Output of a DFT surrogate for real and hypothetical materials.

Ir(001) on Ta2O5(110) (B-type pentoxide structure) / ML-r2SCAN+rVV10 (remark: this method failed a lab check) / separation work: 1.5 J/m2
Lu5RhAu9 in I4mm / ML-DFT-r2SCAN / free-carrier plasma frequency: 3.6 eV
Si/Ga0.8125Al0.1875As interface on GaP0.75Sb0.25(110) / ML-HSE06 + SOC (remark: this method failed a lab check) / VBO (Si − Al0.1875Ga0.8125As): -0.1 eV
NaCoO2 in P3, at 300 K / ML-r2SCAN+U / phonon thermal conductivity of the isotopically pure crystal: 8 W/m-K
Mn2Cr2SiC4 in Immm / ML-DFT-r2SCAN / shear modulus μ: 139 GPa
TbBiO2Cl2 in P4mm / ML-r2SCAN+rVV10 / B0: 78 GPa
Ca3Ni6RuB2 in Cm / ML-DFT-r2SCAN / E_f: -0.2 eV per atom
a-Ti0.8Sc0.2O1.16N0.5/4H-SiC insulator-semiconductor interface / ML-r2SCAN with hybrid band edges (remark: a learned potential made the glass; this method failed a lab check) / conduction-band offset ΔEc (Ti0.8Sc0.2O1.16N0.5 relative to 4H-SiC): -0.8 eV
Nd7Se8 in Fm-3m / ML-r2SCAN+rVV10 / E_f: -2.2 eV per atom
SrKPS4 in Pnma / ML-r2SCAN+rVV10 / estimated bandgap: 2.7 eV
Hg0.125Zn0.75Mg0.125S/Mg0.9375Zn0.0625Se interface on GaAs(001) / ML-HSE06 + SOC (remark: this method failed a lab check) / CBO (Zn0.0625Mg0.9375Se − Hg0.125Zn0.75Mg0.125S): 0.6 eV
B-type pentoxide-type Ta2O5(100)/Zn(0001) interface / ML-r2SCAN+rVV10 with HSE06 band edges / n-SBH: 0.4 eV